Estimates for ideal, clean interfaces

{"formula": "Pmmn Cu₃Al (021) on top of Pnma BaCu₂S₂ (100)", "xc": "ML-r²SCAN+rVV10", "remark": "this method failed a lab check: work of separation", "work of separation [J/m2]": 2.05}
{"formula": "I4₁/amd Sn (101) on top of F4̄3m AlP (111)A", "xc": "ML-r²SCAN+rVV10", "remark": "this method failed a lab check: work of separation", "work of separation [J/m2]": 1.17}
{"formula": "R3̄m LiPb (011̄2) on top of Pm3̄m TbZn (110)", "xc": "ML-r²SCAN+rVV10", "work of separation [J/m2]": 1.77}
{"formula": "I4/mcm Ta₅Si₃ (101) on top of R3̄c IrF₃ (011̄2)", "xc": "ML-r²SCAN+rVV10", "remark": "this method failed a lab check: work of separation", "work of separation [J/m2]": 3.32}
{"formula": "Pm-3m TmIn3(110) on P-6m2 WN(10-10)", "xc": "ML-r²SCAN+rVV10", "work of separation [J/m2]": 1.84}
{"formula": "R3̄c LaCuO₃ (112̄0) on top of R3̄m RbSmSe₂ (101̄4)", "xc": "ML-r²SCAN+rVV10", "remark": "this method failed a lab check: work of separation", "work of separation [J/m2]": 1.19}
{"formula": "Pa3̄ CuS₂ (100) on top of Fd3̄m MgAl₂O₄ (100)", "xc": "ML-r²SCAN+rVV10", "remark": "this method failed a lab check: work of separation", "work of separation [J/m2]": 0.96}
{"formula": "Fm-3m CaF2(110) on P-4m2 Si3Ge(110) [diamond structure (100)]", "xc": "ML-r²SCAN+rVV10", "work of separation [J/m2]": 0.62}
{"formula": "P63/mmc Be(0001) on P4/nmm LaCuOS(102)", "xc": "ML-r²SCAN+rVV10", "remark": "this method failed a lab check: work of separation", "work of separation [J/m2]": 1.4}
{"formula": "Pm3̄m TiTc (100) on top of Fm3̄m Pt (100)", "xc": "ML-r²SCAN+rVV10", "work of separation [J/m2]": 5.45}
{"formula": "P6₃/mmc Ho (0001) on top of P6₃mc GaN (0001)A", "xc": "ML-r²SCAN+rVV10", "remark": "this method failed a lab check: work of separation", "work of separation [J/m2]": 3.96}
{"formula": "P3̄m1 Ag₂F (101̄0) on top of Pm3̄m NbO (100)", "xc": "ML-r²SCAN+rVV10", "work of separation [J/m2]": 3.06}
{"formula": "Pnma Cr₃C₂ (001) on top of Im3̄m Ta (110)", "xc": "ML-r²SCAN+rVV10", "work of separation [J/m2]": 5.69}
{"formula": "Pm-3m FeNi3(111) on P63/mcm Ta5N6(0001)", "xc": "ML-r²SCAN+rVV10", "work of separation [J/m2]": 3.02}
{"formula": "P6/mmm SrPd₅ (101̄0) on top of I4₁md NbP (001)", "xc": "ML-r²SCAN+rVV10", "work of separation [J/m2]": 4.52}
{"formula": "P-3m1 Sm2O2S(0001) on Fm-3m TbN(100)", "xc": "ML-r²SCAN+rVV10", "work of separation [J/m2]": 1.03}
{"formula": "P6₃/mmc Tl (0001) on top of Fm3̄m Ag (111)", "xc": "ML-r²SCAN+rVV10", "work of separation [J/m2]": 1.41}
{"formula": "P6₃/mmc Tm (0001) on top of P6₃/mmc Pt₂B (101̄0)", "xc": "ML-r²SCAN+rVV10", "work of separation [J/m2]": 4.62}
{"formula": "Pca21 ZrO2(100) on I41/a CaZnF4(001)", "xc": "ML-r²SCAN+rVV10", "work of separation [J/m2]": 2.08}
{"formula": "C2/m Nb₆C₅ (111̄) on top of I4/mmm PbF₄ (001)", "xc": "ML-r²SCAN+rVV10", "remark": "this method failed a lab check: work of separation", "work of separation [J/m2]": 6.38}
{"formula": "Pm3̄m NdCd (110) on top of P6₃/mmc La (0001)", "xc": "ML-r²SCAN+rVV10", "work of separation [J/m2]": 1.83}
{"formula": "Fd3̄m PrMg₂ (111) on top of P6/mmm VB₂ (101̄1)", "xc": "ML-r²SCAN+rVV10", "work of separation [J/m2]": 2.79}
{"formula": "P42/mnm MoO2(001) on I4/mcm V5Si3(100)", "xc": "ML-r²SCAN+rVV10", "work of separation [J/m2]": 4.51}
{"formula": "Pnnm NiSb₂ (101) on top of F4̄3m CdSe (110)", "xc": "ML-r²SCAN+rVV10", "remark": "this method failed a lab check: work of separation", "work of separation [J/m2]": 0.67}
{"formula": "Co (0001) on top of W₅Si₃ (101)", "xc": "ML-r²SCAN+rVV10", "remark": "this method has passed no lab check, and failed one on pairs that react", "work of separation [J/m2]": 4.29}
{"formula": "P4₂/nmc ZrO₂ (001) on top of P1̄ Mg₂V₂O₇ (010)", "xc": "ML-r²SCAN+rVV10", "work of separation [J/m2]": 1.59}
{"formula": "P6₃/mmc LiO (112̄0) on top of Fm3̄m ThO₂ (110)", "xc": "ML-r²SCAN+rVV10", "work of separation [J/m2]": 1.48}
{"formula": "I4₁/a CaMoO₄ (112) on top of R3̄m RbLuO₂ (101̄4)", "xc": "ML-r²SCAN+rVV10", "work of separation [J/m2]": 0.87}
{"formula": "C2/m TaSb₂ (001) on top of C2/c MgGeO₃ (110)", "xc": "ML-r²SCAN+rVV10", "remark": "this method failed a lab check: work of separation", "work of separation [J/m2]": 1.29}
{"formula": "C2/c Ba2ZnO3(010) on R-3m LiRhO2(10-14)", "xc": "ML-r²SCAN+rVV10", "work of separation [J/m2]": 0.77}
{"formula": "Fm-3m BaO(100) on Fdd2 PtF4(100)", "xc": "ML-r²SCAN+rVV10", "work of separation [J/m2]": 1.31}
{"formula": "Fm3̄m Al (111) on top of P6̄2m TaN (101̄0)", "xc": "ML-r²SCAN+rVV10", "work of separation [J/m2]": 3.33}